Estimated by a model fitted to DFT

We ran ML-estimated HSE06 on a Fe–As defect pair (Fe_i–As_N) in AlN (remark: shallow levels aren't counted) and found that its (+4/+3) thermodynamic transition level above the valence band edge is 0.02 eV.

When a Mn–Ge defect pair (Mn_i–Ge_Si) in 3C-SiC [F-43m] is calculated with ML-HSE06 (remark: shallow levels aren't counted), the (+2/+1) thermodynamic transition level above the valence band edge is 1.04 eV.

We ran ML-estimated HSE06 on Ca on Hf's site next to interstitial K in monoclinic HfO2 [P21/c] (remark: shallow levels aren't counted) and found that its (+1/−1) thermodynamic transition level above the valence band edge is 1.01 eV.

We ran ML-HSE06 on the complex formed by a vanadium interstitial defect and a Li interstitial defect in Si (remark: shallow levels aren't counted) and found that its (+2/+1) thermodynamic transition level above the valence band edge is 0.53 eV.

We ran surrogate HSE06 on a Re–Al defect pair (ReSi–AlSi) in low quartz (SiO2) (remark: shallow levels aren't counted) and found that its (−1/−2) thermodynamic transition level above the valence band edge is 7.26 eV.